ordered Ba0.875Sr0.125Se3S4 [P-1, #2], Se self-interstitial (Se_{i}), in the growth environment that most promotes this defect / ML-r2SCAN+rVV10 with HSE06 band edges (remark: further charges may be stable) / ΔH_f (E_F = E_VBM + E_g/2) 0.7 eV
LiBaAs [P-6m2, #187], Ge atom occupying an As lattice site (GeAs), in the growth environment that most promotes this defect / ML-r2SCAN+rVV10 with HSE06 band edges (remark: further charges may be stable) / ΔH_f (E_F = E_VBM + E_g/2) 0.8 eV